Estimated by a model fitted to DFT

Interstitial Be paired with interstitial Co (Be_i–Co_i) in zincblende Si0.5Ge0.5 (alloy in an ordered configuration) was studied in ML-estimated HSE06, where its binding energy (positive if they attract) (Be_i(0) + Co_i(+1) → Be_i–Co_i(+1)) equals 0.45 eV.

Within ML-estimated HSE06, interstitial Cu paired with interstitial F (Cu_i–F_i) in zincblende indium(III) phosphide (space group F-43m) is found to have a binding energy (positive if they attract) (Cu_i(+1) + F_i(+1) → Cu_i–F_i(+2)) of -0.09 eV.